Estimated by a model fitted to DFT

crystal & theory & remark & work of separation [J/m2] \\
\hline
monoclinic hafnium tritelluride (001)/tetragonal dimolybdenum boride (211) & ML-r2SCAN+rVV10 & - & 1.86 \\
L12 NbRh$_3$(111)/hexagonal yttrium disilicide (10$\bar{1}$0) & ML-r2SCAN+rVV10 & - & 3.89 \\
hexagonal manganese arsenide (10$\bar{1}$0)/tetragonal praseodymium oxyiodide (001) & ML-r2SCAN+rVV10 & this method failed a lab check: work of separation & 0.21 \\
I4/mcm Nb5Ge3(110) on Pm-3m TbHg(110) & ML-r2SCAN+rVV10 & - & 2.87 \\
P63/mmc Ta2GaC(0001) on R-3m Pt2Te3(0001) & ML-r2SCAN+rVV10 & - & 2.14 \\
C49 hafnium digermanide (001)/face-centered cubic gold(111) & ML-r2SCAN+rVV10 & - & 2.18 \\
cubic lanthanum tristannide (110)/cubic sodium bromide (110) & ML-r2SCAN+rVV10 & this method failed a lab check: work of separation & 0.42 \\
P-3m1 Ti2O(01-11) on Fm-3m ZrC(100) & ML-r2SCAN+rVV10 & - & 2.69 \\
CsCl-type HoMg(110)/cubic barium fluoride (111) & ML-r2SCAN+rVV10 & this method failed a lab check: work of separation & 0.73 \\
P-31c Ti3O(10-10) on R-3m B6O(0001) & ML-r2SCAN+rVV10 & this method failed a lab check: work of separation & 3.67 \\
TiAl3-type NbGa$_3$(101)/orthorhombic scandium monogermanide (001) & ML-r2SCAN+rVV10 & - & 2.2 \\
P63/mmc PtSb(10-10) on R-3m Sb2Te3(0001) & ML-r2SCAN+rVV10 & this method failed a lab check: work of separation & 0.32 \\
Fm-3m Ni(111) on Fm-3m TaC(100) & ML-r2SCAN+rVV10 & - & 3.19 \\
I4/mcm CuAl2(101) on Fm-3m ScS(100) & ML-r2SCAN+rVV10 & - & 1.16 \\
monoclinic Ni$_3$Sn$_4$(001)/trigonal silver subfluoride (10$\bar{1}$0) & ML-r2SCAN+rVV10 & - & 1.68 \\
tetragonal tin(101)/tetragonal bismuth oxytelluride (101) & ML-r2SCAN+rVV10 & this method failed a lab check: work of separation & 0.59 \\